Surrogate-model predictions

estimated HSE06 predicts that one S atom in place of a host O atom and Mn at a site normally held by Hf side by side in m-HfO2 (remark: shallow levels aren't counted) has a (+1/-1) level measured from the valence band maximum of 2.43 eV.